Surrogate-model predictions

When the vacancy-phosphorus pair (VSi–PSi) in 4H-SiC is calculated with ML-HSE (remark: shallow levels aren't counted), the transition level above valence band (0/-1) is 1.85 eV.

We ran surrogate HSE on the lithium-beryllium pair (Li_i–Be_i) in cubic GaAs (remark: shallow levels aren't counted) and found that its transition level above valence band (+3/+1) is 0.58 eV.

When the tin-tin pair (SnHf–SnHf) in ferroelectric orthorhombic HfO2 is calculated with ML-predicted HSE (remark: shallow levels aren't counted), the transition level above valence band (0/-2) is 4.61 eV.

When the titanium-strontium pair (TiGa–SrGa) in beta-Ga2O3 is calculated with ML-predicted HSE (remark: shallow levels aren't counted), the transition level above valence band (+1/0) is 0.6 eV.

When the nitrogen-carbon pair (N_i–C_O) in α-quartz SiO2 (space group No. 154) is calculated with ML-HSE (remark: shallow levels aren't counted), the transition level above valence band (-1/-3) is 6.81 eV.

We ran ML-predicted HSE on a vacancy of O next to interstitial Ni in hexagonal La2O3 (space group P-3m1) (remark: shallow levels aren't counted) and found that its transition level above valence band (+1/0) is 4.03 eV.

We ran surrogate HSE on the scandium-cadmium pair (ScZr–CdZr) in monoclinic ZrO2 (space group No. 14) (remark: shallow levels aren't counted) and found that its transition level above valence band (+1/0) is 0.45 eV.

When the chromium-germanium pair (Cr_i–Ge_Be) in wurtzite BeO is calculated with estimated HSE (remark: shallow levels aren't counted), the transition level above valence band (-1/-2) is 7.84 eV.

When the rhenium-fluorine pair (ReGa–FN) in α-GaN is calculated with surrogate HSE (remark: shallow levels aren't counted), the transition level above valence band (0/-1) is 3.08 eV.

When the sodium-germanium pair (NaY–GeY) in cubic Y2O3 (space group No. 206) is calculated with ML-estimated HSE (remark: shallow levels aren't counted), the transition level above valence band (+1/0) is 0.99 eV.

When Mg on Al's site next to interstitial N in wurtzite AlN (space group P63mc) is calculated with surrogate HSE (remark: shallow levels aren't counted), the transition level above valence band (-2/-4) is 5.42 eV.

We ran ML-predicted HSE on the oxygen-fluorine pair (ON–FN) in h-BN (remark: shallow levels aren't counted) and found that its transition level above valence band (+3/+2) is 1.42 eV.

When Sb on Al's site next to interstitial Ni in α-Al2O3 (space group R-3c) is calculated with ML-estimated HSE (remark: shallow levels aren't counted), the transition level above valence band (+2/+1) is 4.44 eV.

When the oxygen-vacancy pair (O_i–V_S) in tungstenite (WS2) (space group No. 194) is calculated with ML-predicted HSE (remark: shallow levels aren't counted), the transition level above valence band (-1/-2) is 1.49 eV.

We ran ML-estimated HSE on the oxygen-iron pair (O_i–Fe_i) in CuAu-I ordered InGaAs2 (space group No. 115) (ordered mixed crystal) (remark: shallow levels aren't counted) and found that its transition level above valence band (+1/0) is 0.58 eV.

We ran ML-estimated HSE on the titanium-carbon pair (TiHf–CHf) in HfZrO4 (space group No. 7) (ordered mixed crystal) (remark: shallow levels aren't counted) and found that its transition level above valence band (+1/0) is 0.97 eV.

We ran ML-HSE on the zinc-titanium pair (ZnW–TiW) in 2H-WSe2 (remark: shallow levels aren't counted) and found that its transition level above valence band (-1/-2) is 0.74 eV.

We ran estimated HSE on the chlorine-barium pair (Cl_i–Ba_Ga) in cubic GaP (remark: shallow levels aren't counted) and found that its transition level above valence band (+2/+1) is 0.03 eV.

When the cobalt-phosphorus pair (Co_i–P_Si) in diamond cubic Si is calculated with ML-HSE (remark: shallow levels aren't counted), the transition level above valence band (+1/0) is 0.85 eV.

We ran ML-HSE on the chromium-sodium pair (Cr_i–Na_Si) in β-Si3N4 (remark: shallow levels aren't counted) and found that its transition level above valence band (+2/+1) is 0.71 eV.

We ran ML-HSE on Ti on Mo's site next to interstitial O in 2H-MoS2 (space group P63/mmc) (remark: shallow levels aren't counted) and found that its transition level above valence band (-1/-2) is 0.77 eV.